# Machine-learning estimates for known or invented materials (not simulated directly)

Q: What does ML-r²SCAN give for Y<sub>3</sub>Ti<sub>2</sub>Rh (P4/mmm, tetragonal)?
A: The estimated bandgap energy is 0.00 eV.

Task: estimate the ML-r²SCAN+rVV10 with HSE06 band edges result for interstitial Zn in MgZn3Te4 (Pmn21) (remark: further charges may be stable).
Answer: donor level (+1/0) above E<sub>v</sub> 1.33 eV

Q: What does ML-r²SCAN+rVV10 give for a (310) slab of MgRh<sub>3</sub>Be (Pm-3m, cubic)?
A: The electron work function is 4.47 eV.

Task: estimate the ML-HSE06 + spin-orbit coupling result for the InGaAs (In fraction 0.5)/GaAs interface grown on InP(001) (remark: this method failed a lab check).
Answer: conduction band offset E<sub>c</sub>(GaAs) − E<sub>c</sub>(In<sub>0.5</sub>Ga<sub>0.5</sub>As) 0.21 eV